Estimated by a model fitted to DFT

SiC in F-43m, Bi migration by the vacancy mechanism, 3C, on Si's site, paired with a vacancy of Si, charge +1 / estimated HSE06 / migration barrier: 7.05 eV
zinc monoxide (ZnO), Zn–S defect pair (ZnO–SO) / surrogate HSE06 / binding energy for S_O⁰ + Zn_O⁴⁺ → (S_O–Zn_O)⁴⁺ (isolated defects minus complex): 0.45 eV